| formula | space group | functional | heat of formation [eV/atom] |
|---|---|---|---|
| YbYGa2Ge2Ir2 | Immm | ML-r²SCAN | -0.79 |
| Na2MgGeO4 | Pmn21 | ML-r²SCAN | -2.20 |